O5 Ti1 Y2 (Pnma, no. 62), at 300 K by ML-r²SCAN+U → lattice thermal conductivity at a grain size of 100 nm 4.7 W m-1 K-1
Be1 K4 P2 (R-3m, no. 166), at 300 K by ML-r²SCAN+rVV10 → lattice thermal conductivity at a grain size of 100 nm 1.33 W m-1 K-1
Gd3 In1 O6 (R-3, no. 148), at 300 K by ML-r2SCAN meta-GGA → lattice thermal conductivity at a grain size of 100 nm 5.1 W m-1 K-1
In1 Mg1 S1 Te1 (I2_12_12_1, no. 24), at 300 K by ML-r2SCAN meta-GGA → lattice thermal conductivity at a grain size of 100 nm 1.48 W m-1 K-1
S2 Se1 Zn3 (Fdd2, no. 43), at 300 K by ML-r²SCAN+rVV10 → lattice thermal conductivity at a grain size of 100 nm 5.3 W m-1 K-1
YIn2O4F (Pmn21), at 300 K by ML-r2SCAN meta-GGA → lattice thermal conductivity at a grain size of 100 nm 3.76 W m-1 K-1
Al1 Cd1 Ce3 Te7 (P2_1/c, no. 14), at 300 K by ML-r2SCAN meta-GGA → lattice thermal conductivity at a grain size of 100 nm 0.53 W m-1 K-1
Ag1 B1 Se2 (P2_1, no. 4), at 300 K by ML-r2SCAN meta-GGA → lattice thermal conductivity at a grain size of 100 nm 0.50 W m-1 K-1
O6 Tl1 Y3 (R-3, no. 148), at 300 K by ML-r2SCAN meta-GGA → lattice thermal conductivity at a grain size of 100 nm 4.10 W m-1 K-1
Al2 Ba1 O5 V1 (Pmma, no. 51), at 300 K by ML-r²SCAN+U → lattice thermal conductivity at a grain size of 100 nm 3.60 W m-1 K-1
Cu2 H3 I1 O3 (P1, no. 1), at 300 K by ML-r²SCAN+rVV10 → lattice thermal conductivity at a grain size of 100 nm 2.27 W m-1 K-1
Ba1 Cu3 La4 Nb4 O20 (P-31c, no. 163), at 300 K by ML-r2SCAN meta-GGA → lattice thermal conductivity at a grain size of 100 nm 1.80 W m-1 K-1
Ca1 Hf1 O7 Si2 (C2, no. 5), at 300 K by ML-r2SCAN meta-GGA → lattice thermal conductivity at a grain size of 100 nm 2.70 W m-1 K-1
Ag3 P7 (P2_12_12_1, no. 19), at 300 K by ML-r2SCAN meta-GGA → lattice thermal conductivity at a grain size of 100 nm 0.59 W m-1 K-1
Cl3 V1 (P-1, no. 2), at 300 K by ML-r²SCAN+U+rVV10 → lattice thermal conductivity at a grain size of 100 nm 3.03 W m-1 K-1
CuSiF6 (P-1), at 300 K by ML-r²SCAN+U → lattice thermal conductivity at a grain size of 100 nm 4.05 W m-1 K-1
ZnCd7Te8 (F-43m), at 300 K by ML-r²SCAN+rVV10 → lattice thermal conductivity at a grain size of 100 nm 1.96 W m-1 K-1
As2 Ba1 Ge2 (P4_2mc, no. 105), at 300 K by ML-r²SCAN+rVV10 → lattice thermal conductivity at a grain size of 100 nm 1.04 W m-1 K-1
La1 Na1 O5 Rb1 Ta1 (P4/nmm, no. 129), at 300 K by ML-r2SCAN meta-GGA → lattice thermal conductivity at a grain size of 100 nm 2.03 W m-1 K-1
MgNiBr4 (I41md), at 300 K by ML-r²SCAN+U → lattice thermal conductivity at a grain size of 100 nm 2.42 W m-1 K-1
Se2 Si1 Sr2 Te2 (P2_1/m, no. 11), at 300 K by ML-r²SCAN+rVV10 → lattice thermal conductivity at a grain size of 100 nm 0.53 W m-1 K-1
Co1 Cu2 O8 (C2/m, no. 12), at 300 K by ML-r²SCAN+U+rVV10 → lattice thermal conductivity at a grain size of 100 nm 6.5 W m-1 K-1
NdNbO4 (P2/c), at 300 K by ML-r2SCAN meta-GGA → lattice thermal conductivity at a grain size of 100 nm 4.7 W m-1 K-1
SrSc8Te2Pd2S13 (Ibam), at 300 K by ML-r2SCAN meta-GGA → lattice thermal conductivity at a grain size of 100 nm 1.51 W m-1 K-1